According to ML-HSE06, non-crystalline La4Ge30Se66 (at.%) (remark: a learned potential made the glass) has a predicted gap without tail states of 2.30 eV.
At the ML-r2SCAN level, Cu3Hf3Rh2 [Immm] shows a formation energy of -0.44 eV/atom.